Machine-learning estimates, not calculations

1. P4_2/mnm MoO2 (101) grown on R-3m Sb2Te3 (0001): ML-predicted r²SCAN+rVV10 (remark: this method failed a lab check: work of separation) ideal work of separation 0.6 J/m^2
2. P6_3/mmc RhTe (10-11) grown on Cmcm La3TaO7 (001): ML-predicted r²SCAN+rVV10 (remark: this method failed a lab check: work of separation) ideal work of separation 1.2 J/m^2
3. Im-3m W (100) grown on Fm-3m NiSi2 (110): ML-predicted r²SCAN+rVV10 ideal work of separation 4.4 J/m^2
4. Pa-3 ZnSe2 (100) grown on P4/nmm BaHCl (001): ML-predicted r²SCAN+rVV10 ideal work of separation 0.4 J/m^2
5. Pm-3m Ti3AlC (111) grown on Fm-3m Pd (100): ML-predicted r²SCAN+rVV10 ideal work of separation 5.3 J/m^2
6. P4/mmm PdHg (101) grown on P6_3/mmc Zr (10-11): ML-predicted r²SCAN+rVV10 ideal work of separation 3.2 J/m^2
7. Fm-3m ThGe(100) on I-42m Cu2ZnGeSe4(001): ML-predicted r²SCAN+rVV10 (remark: this method failed a lab check: work of separation) ideal work of separation 1.2 J/m^2
8. P6_3/mmc NbSe2 (0001) grown on Pm-3m NdB6 (111): ML-predicted r²SCAN+rVV10 ideal work of separation 0.9 J/m^2
9. I4/mmm In (101) grown on R-3m Pt3Te4 (0001): ML-predicted r²SCAN+rVV10 ideal work of separation 0.7 J/m^2
10. F-43m BN(110) on C2/m AlNbO4(001): ML-predicted r²SCAN+rVV10 ideal work of separation 0.7 J/m^2
11. Pm-3m MgAu(111) on Pm-3m VIr3(111): ML-predicted r²SCAN+rVV10 ideal work of separation 2.9 J/m^2
12. Ta-ended TaN (0001) (tungsten carbide structure) with a Ta (110) overlayer: ML-predicted r²SCAN+rVV10 (remark: this method has passed no lab check, and failed one on pairs that react) ideal work of separation 5.6 J/m^2